Machine-learning estimates, not calculations

## HfZrO4 (Pc), Mg_Hf-W_Zr pair, an ordered alloy
estimated HSE06 results
complex binding energy for total charge -3: -0.16 eV

## θ-Al2O3, interstitial N atom with F occupying one O site as its nearest neighbour
ML-predicted HSE06 results
binding energy in the neutral charge state: 4.66 eV

## 3C-SiC (F-43m), nearest-neighbor pair of germanium in place of one carbon atom and barium replacing a carbon atom
ML-predicted HSE06 results
remark: shallow levels aren't counted
ε(+2/+1) − E_V: 0.89 eV

## TiO2 (I41/amd), Mn migration by the interstitial mechanism, anatase, charge +4
ML-predicted r2SCAN results
hopping barrier for long-range diffusion: 1.26 eV

## monoclinic HfO2, nearest-neighbour pair of Hf at an interstitial site and Fe at a site normally held by Hf
surrogate HSE06 results
remark: shallow levels aren't counted
distance of the +4/+3 level below the conduction band: 5.61 eV

## hafnon, HfSiO4, B on Si's site next to Zr on Hf's site
surrogate HSE06 results
remark: shallow levels aren't counted
+1/0 level relative to the VBM: 0.62 eV

## MgO (Fm-3m), Be interstitial paired with a C_i interstitial
ML-estimated HSE06 results
remark: shallow levels aren't counted
thermodynamic charge transition level (+1/0) from the valence band: 3.79 eV

## diamond-cubic Ge (Fd-3m), Mn on Ge's site next to interstitial Cr
ML-HSE06 results
remark: shallow levels aren't counted
(+1/0) level measured from the valence band maximum: 0.46 eV

## 2H-WS2 (P63/mmc), complex of a Si_S substitution and Y at a W site
surrogate HSE06 results
binding energy (positive if they attract) (Fermi level at the conduction band's bottom): -1.01 eV

## antiferrodistortive SrTiO3, Ge at a Sr site next to an O interstitial
ML-HSE06 results
energy released by the reaction Ge_Sr(+2) + O_i(0) → Ge_Sr–O_i(+2): 0.39 eV

## Cu2O (Pn-3m), vanadium migration by the interstitial mechanism, cuprite, charge 0
ML-r2SCAN results
migration barrier: 0.69 eV

## ZnS (F-43m), interstitial Mo atoms in charge state +3, zinc-blende
surrogate r2SCAN results
migration barrier: 1.35 eV

## silicon, first-neighbour pair formed by Cl at an interstitial site and the Nb-on-Si substitution
surrogate HSE06 results
E_B (neutral): 0.98 eV

## α-quartz SiO2 (P3221), single N interstitial as a nearest neighbour of Se occupying one O site
surrogate HSE06 results
remark: shallow levels aren't counted
ε(+3/+2) − E_V: 0.09 eV

## zinc-blende SiGe (F-43m), interstitial Ni next to one Ga atom in place of a host Si atom, an ordered alloy
estimated HSE06 results
binding energy (positive if they attract) (Ga_Si(-1) + Ni_i(0) → Ga_Si–Ni_i(-1)): 0.11 eV

## zinc-blende InP, nearest-neighbor pair of substitutional Ga on the In sublattice and a B_In substitution
ML-HSE06 results
binding energy when E_F lies at the conduction band's bottom: -0.08 eV